Properties predicted by machine learning for materials that may not exist:

When the (02-21) surface of Fe2Co3Ag [P-3m1] is calculated with ML-r2SCAN meta-GGA, the work function is 4.4 eV.
When MgH<sub>12</sub>C<sub>8</sub>SeS<sub>6</sub> [P3m1, #156] is calculated with ML-r2SCAN+rVV10, the electron band mass is 1.8 m_e.
We ran ML-HSE06 hybrid DFT on Ca<sub>2</sub>La<sub>2</sub>O<sub>5</sub> [P2<sub>1</sub>/c, #14] and found that its electronic part of the relative permittivity (ε<sub>el</sub>) is 3.8.
We ran ML-r2SCAN meta-GGA on the (114) surface plane of Ba<sub>12</sub>Ga<sub>14</sub>O<sub>33</sub> [I-4, #82] and found that its surface energy per unit area is 0.9 J m⁻².
When AgP<sub>4</sub>N<sub>7</sub> [Pmn2<sub>1</sub>, #31] is calculated with ML-r2SCAN meta-GGA, the hole effective mass m<sub>h</sub>* is 2.8 m_e.
When UTiNi<sub>2</sub>Bi<sub>2</sub>O<sub>10</sub> [P-1, #2] is calculated with ML-HSE06 hybrid DFT, the estimated band gap E<sub>g</sub> is 3.0 eV.
When the interface of In<sub>0.25</sub>Ga<sub>0.75</sub>As<sub>0.6875</sub>P<sub>0.3125</sub> with AlP<sub>1−x</sub>Sb<sub>x</sub> (x = 0.5625), (001) orientation, at the in-plane lattice constant of Si<sub>0.40625</sub>Ge<sub>0.59375</sub> is calculated with ML-HSE06+SOC (remark: this method failed a lab check), the conduction band offset of AlP<sub>0.4375</sub>Sb<sub>0.5625</sub> with respect to In<sub>0.25</sub>Ga<sub>0.75</sub>As<sub>0.6875</sub>P<sub>0.3125</sub> is 0.0 eV.
We ran ML-r2SCAN meta-GGA on Sc on GaN(0001) and found that its interface energy is -5.3 J m⁻².
When Sr<sub>6</sub>Hf<sub>2</sub>Ir<sub>6</sub>C<sub>3</sub> [P-6m2, #187] is calculated with ML-r2SCAN meta-GGA, the plasma frequency is 3.5 eV.
When the (31-1) surface plane of NiMnSe<sub>2</sub> [C2/m, #12] (from the bulk band edges) is calculated with ML-r2SCAN+U, the ionisation energy is 5.0 eV.
We ran ML-r2SCAN meta-GGA on a neutral O vacancy defect in SbO(AsO<sub>4</sub>) [P2<sub>1</sub>2<sub>1</sub>2<sub>1</sub>, #19] (O-rich) and found that its formation enthalpy is 2.5 eV.
We ran ML-r2SCAN+rVV10 on Na<sub>3</sub>P<sub>3</sub>O<sub>9</sub>·6H<sub>2</sub>O [P-1, #2] and found that its hole effective mass m<sub>h</sub>* is 19 m_e.
When ScSi<sub>2</sub> [I4<sub>1</sub>/amd, #141] is calculated with ML-r2SCAN meta-GGA, the estimated band gap E<sub>g</sub> is 0.0 eV.
When a 6H SiC(0001)B/SbVO<sub>4</sub>(11-1) [C2/c] junction is calculated with ML-r2SCAN+rVV10 with HSE06 band edges, the valence band offset of SiC with respect to SbVO<sub>4</sub> is 0.8 eV.
We ran an ML model of a learned potential on amorphous S78Mg22 oxynitride with 24% N and found that its mass density ρ<sub>m</sub> is 3.1 g/cc.
When Ba<sub>7</sub>PrLi<sub>16</sub>O<sub>16</sub> [I-42m, #121] is calculated with ML-DFT (PBEsol) (remark: 4f levels left out), the estimated band gap E<sub>g</sub> is 0.0 eV.
When Ba<sub>8</sub>Sr<sub>8</sub>Ca<sub>2</sub>Ga<sub>3</sub>Au [P1, #1] is calculated with ML-r2SCAN meta-GGA, the plasma frequency is 1.1 eV.
We ran ML-r2SCAN meta-GGA on the (110) surface plane of Lu<sub>14</sub>Co<sub>3</sub>Ge<sub>2</sub>C<sub>14</sub>N<sub>7</sub> [Fmm2, #42] and found that its work function is 3.3 eV.
We ran ML-r2SCAN meta-GGA on MgSi/a-Al<sub>2</sub>O<sub>3</sub> (remark: a learned potential made the glass) and found that its unrelaxed W<sub>ad</sub> is 2.0 J m⁻².
When an aragonite-type LaBO<sub>3</sub>(101)/cubic RuS<sub>2</sub>(100) junction is calculated with ML-r2SCAN+rVV10 with HSE06 band edges, the valence band offset of LaBO<sub>3</sub> with respect to RuS<sub>2</sub> is -1.3 eV.
When the (100) surface of Ir2MnGa [Fm-3m] is calculated with ML-RPBE, the E<sub>ads</sub>(H) from RPBE is -0.6 eV.
We ran ML-r2SCAN+rVV10 on glassy Al<sub>0.67</sub>Ti<sub>0.24</sub>Si<sub>0.09</sub>O<sub>1.67</sub> (remark: a learned potential made the glass) and found that its ΔE<sub>f</sub> is -3.2 eV per atom.
When a trigonal HfS<sub>2</sub>(0001)/cubic BaTe(100) junction is calculated with ML-r2SCAN+rVV10 (remark: this method failed a lab check), the interface separation energy is 0.3 J m⁻².
When a dilute Te solute in Nb [P6/mmm, #191] is calculated with ML-r2SCAN meta-GGA, the solution energy referenced to the solute's elemental chemical potential is -0.7 eV.
When VIr3 on SiGe(110) is calculated with ML-r2SCAN with HSE06 band edges (remark: this method failed a lab check), the E<sub>c</sub> − E<sub>F</sub> at the interface is 0.8 eV.
When ordered Mg<sub>0.75</sub>Zn<sub>0.25</sub>O [Cm, #8] is calculated with ML-HSE06 hybrid DFT, the estimated band gap E<sub>g</sub> is 4.3 eV.
We ran ML-r2SCAN meta-GGA on the (110) surface of MnCo3Pt12 [P4/mmm] and found that its surface energy per unit area is 2.1 J m⁻².
When amorphous Ta74Ti26 oxide is calculated with ML-r2SCAN+rVV10 (remark: a learned potential made the glass), the ΔE<sub>f</sub> is -3.1 eV per atom.
We ran ML-r2SCAN meta-GGA on the (01-11) surface plane of Na<sub>3</sub>TcO<sub>5</sub> [P3<sub>1</sub>21, #152] (from the bulk band edges) and found that its ionisation energy is 5.5 eV.
We ran ML-r2SCAN meta-GGA on amorphous SiO2/HfO2 with an oxide layer of 75% Al and 25% V (remark: a learned potential made the glass; this method failed a lab check; the HfO2 is largely crystalline) and found that its change in threshold voltage is 0.12 V.
We ran ML-r2SCAN meta-GGA on NbVBe<sub>6</sub> [Cmmm, #65] and found that its plasma frequency is 3.1 eV.
When glassy Si<sub>0.71</sub>Nb<sub>0.17</sub>Y<sub>0.12</sub>O<sub>2.02</sub> is calculated with ML-r2SCAN+rVV10 (remark: a learned potential made the glass), the ΔE<sub>f</sub> is -3.0 eV per atom.